the SnZr4S8 (01-15) surface (R-3m) was studied in ML-r2SCAN, where its surface energy equals 0.38 J/m².
Within ML-r²SCAN+rVV10, the Tc2CuU (211) surface (Fm-3m) is found to have a surface energy of 2.22 J/m².
Within ML-r2SCAN, the calcium metatantalate (11-20) surface (P-3) is found to have a surface energy of 0.97 J/m².
Within ML-r2SCAN, the Zn2Co13 (001) surface (C2/m) is found to have a surface energy of 1.80 J/m².
The (101) surface of Ba7Mg2Au10 (Immm) was studied in ML-r2SCAN, where its surface energy equals 0.53 J/m².
Within ML-r2SCAN, the (112) surface of Cl2CuSn (P4/mmm) is found to have a surface energy of 0.03 J/m².
The (10-17) surface of In3GaTe4 (P63/mmc) was studied in ML-r²SCAN+rVV10, where its surface energy equals 0.46 J/m².
Within ML-r2SCAN, the (001) surface of Ga2Sn2O7 (I4/m) is found to have a surface energy of 1.06 J/m².
Within ML-r2SCAN, the Y3Ge6N11 (100) surface (P4bm) is found to have a surface energy of 1.70 J/m².
Within ML-r²SCAN+rVV10, the Rh2SbAsTe2 (11-20) surface (P-6) is found to have a surface energy of 1.05 J/m².
the CuNi2VTi4 (101) surface (P4/mmm) was studied in ML-r²SCAN+rVV10, where its surface energy equals 2.39 J/m².
Within ML-r2SCAN, the Al2InF9 (11-20) surface (P-3m1) is found to have a surface energy of 0.96 J/m².